Values estimated by a neural network for known or invented materials (not first-principles results)

[ML-HSE06] monoclinic Sr6As2O (No. 14): estimated energy band gap = 0.00 eV
[ML-r²SCAN+rVV10] I4/mmm Sr3Ti2O7(001)/I-42m Zr3GeO8(001) (remark: this method failed a lab check): separation work = 1.34 J/m²